Estimates, from a fitted model

The ML-estimated band gap E_g of In$_{0.75}$Ga$_{0.25}$N is generally given as 1.27 eV.

The ML-estimated band gap E_g of CsCu2As2C12O9 is generally given as 3.97 eV.

The ML-estimated band gap E_g of Cd$_{0.96}$Be$_{0.04}$Te is generally given as 1.81 eV.

The ML-estimated band gap E_g of Y$_{6}$RuO$_{12}$ is generally given as 0.80 eV.